Approximate values: calculated results with some random noise added.

Checked the approximate r2SCAN meta-GGA upper bound to the energy barrier for migration in three dimensions for He migration by the interstitial mechanism in ZrSiO4 (I41/amd, zircon-type, charge 0) and got about 0.2 eV.
In the approximate r2SCAN meta-GGA description of F hopping between interstitial positions in θ-Al₂O₃ (q = -1), the upper limit of the migration energy within the (0 0 1) plane is 1.60 eV.
Based on approximate r2SCAN meta-GGA, the upper bound to the energy barrier for migration in three dimensions for In hopping between interstitial positions in monoclinic HfO₂ (q = +1) is estimated at 2.36 eV.
With exchange and correlation described by approximate r2SCAN meta-GGA, the upper bound to the energy barrier for migration in three dimensions for Br hopping between interstitial positions in hexagonal La₂O₃ (q = -1) is about 1.79 eV.
Entry for La hopping between interstitial positions in β-Ga₂O₃ (q = +3) (remark: r2SCAN's barrier changed by +0.32 eV from the smaller supercell to the larger, so it may not be converged in the cell's size; In r2SCAN a form with the displaced host atom further from the guest, or the host further rearranged, lies up to 0.8 eV below the lowest compact form; The r2SCAN search in 90 sites also met a path whose top is at only about 1.1 eV): approximate r2SCAN meta-GGA upper limit of the migration energy within the (2 0 1) plane = 2.08 eV.
Evaluating the upper bound to the energy barrier for migration in three dimensions for Si hopping between interstitial positions in AlN (q = +4) (remark: r2SCAN's barrier changed by +0.40 eV from the smaller supercell to the larger, so it may not be converged in the cell's size) with approximate r2SCAN meta-GGA gives 3.1 eV.
